Machine-learning estimates, not calculations

Compound  System  Theory  Remark  Result
GaP  +3 state of the interstitial Ru atom, zinc-blende  estimated r2SCAN  -  rate-limiting migration barrier 1.45 eV
bulk hexagonal BN  nearest-neighbour pair of F on the N sublattice and the N monovacancy  ML-predicted HSE06  shallow levels aren't counted  transition level below conduction band (+1/0) 2.16 eV